A fitted model's guesses (not calculations).

Crystal & Symmetry & Method & Shear elastic modulus [GPa] \\
\hline
cubic La$_{4}$Ga$_{3}$Si$_{2}$Pd$_{3}$ & Pm$\bar{3}$n, no. 223 & ML-DFT-r2SCAN & 37 \\
Sr4ONH2 & R-3m & ML-DFT-r2SCAN & 29 \\
YBaO₂ & R-3m & ML-DFT-PBEsol & 64 \\
HfBa2 & P4/nmm & ML-DFT-r2SCAN & 8 \\
tetragonal CoNi$_{14}$As$_{4}$Pd & I4/mmm, no. 139 & ML-DFT-r2SCAN & 72 \\
trigonal Mo-Pt compound MoPt & P$\bar{3}$m1, no. 164 & ML-DFT-r2SCAN & 117 \\
tetragonal Co-Au compound Co$_{3}$Au & P4/mmm, no. 123 & ML-DFT-r2SCAN & 69 \\
Sc10V5Sb4HF & P3m1 & ML-DFT-r2SCAN & 51 \\
rhombohedral Cr$_{4}$Ga$_{3}$Sb$_{6}$Se$_{3}$ & R$\bar{3}$, no. 148 & ML-r²SCAN+rVV10 & 37 \\
trigonal copper platinum antimonide (CuPt$_{3}$Sb$_{4}$) & P$\bar{3}$m1, no. 164 & ML-DFT-r2SCAN & 31 \\
rhombohedral Ti-Au-Cu compound Ti$_{2}$Au$_{3}$Cu$_{3}$ & R32, no. 155 & ML-DFT-r2SCAN & 45 \\
orthorhombic CaCr$_{2}$O(PO$_{4}$)$_{2}$ & Pnma, no. 62 & ML-r²SCAN+U & 61 \\
monoclinic rubidium silver plutonium sulfide (Rb$_{2}$Ag$_{2}$PuS$_{4}$) & C2/m, no. 12 & ML-r²SCAN+rVV10 & 19 \\
La4CuP4O & P4/mmm & ML-DFT-r2SCAN & 38 \\
tetragonal Zr-Ca compound Zr$_{2}$Ca$_{3}$ & P4/mbm, no. 127 & ML-DFT-r2SCAN & 18 \\
Tm12Nb5Al3Sb4P12 & Pmn21 & ML-r²SCAN+rVV10 & 66 \\
rhombohedral La$_{2}$Zr$_{6}$Ga$_{2}$CoSi$_{5}$ & R$\bar{3}$m, no. 166 & ML-DFT-r2SCAN & 65 \\
monoclinic barium aluminum bismuth oxide (Ba$_{3}$Al$_{4}$Bi$_{2}$O$_{12}$) & Pm, no. 6 & ML-DFT-PBEsol & 34 \\
Ag3Au2 & P4/m & ML-DFT-r2SCAN & 29 \\
Ir10Cu2As16Be12Cd2Al3 & C2/m & ML-DFT-r2SCAN & 63 \\
orthorhombic Sr-In-Al compound SrInAl$_{2}$ & Cmcm, no. 63 & ML-DFT-r2SCAN & 30 \\
tetragonal La$_{2}$GeS & I4$_{1}$/amd, no. 141 & ML-DFT-r2SCAN & 39 \\
monoclinic titanium aluminum indium oxide (Ti$_{8}$AlIn$_{3}$O$_{16}$) & Cm, no. 8 & ML-r²SCAN+rVV10 & 39 \\
triclinic Y$_{7}$Si$_{8}$AsRh$_{8}$ & P1, no. 1 & ML-DFT-r2SCAN & 65 \\